Machine-learning estimates, not calculations

[ML-estimated r2SCAN+rVV10] C-terminated W₂C (110)–Be (0001) interface (remark: this method has passed no lab check, and failed one on pairs that react): interface separation energy = 2.86 J m-2
[ML-estimated r2SCAN+rVV10] cubic BaNbO₃ (111) covered by hexagonal Pt₂B (101̄0): work of separation per unit area = 3.53 J m-2
[ML-estimated r2SCAN+rVV10] monoclinic Al₂O₃ (100) covered by cubic PtP₂ (100): work of separation per unit area = 0.4 J m-2
[ML-estimated r2SCAN+rVV10] monoclinic HgCdO₂ (100) covered by tetragonal MnPd (101) (remark: this method failed a lab check: work of separation): work of separation per unit area = 1.85 J m-2
[ML-estimated r2SCAN+rVV10] Co2Si-type Ni₂Ge (100) covered by tetragonal Pd₄S (001): work of separation per unit area = 3.52 J m-2
[ML-estimated r2SCAN+rVV10] tetragonal MnAl (001) covered by hexagonal Zr (0001): work of separation per unit area = 4.03 J m-2
[ML-estimated r2SCAN+rVV10] cubic ZrRu (110) covered by hexagonal YSi₂ (101̄0): work of separation per unit area = 3.14 J m-2
[ML-estimated r2SCAN+rVV10] MoSi-terminated Mo₃Si (001)–Ba (110) interface (remark: this method has passed no lab check, and failed one on pairs that react): interface separation energy = 2.03 J m-2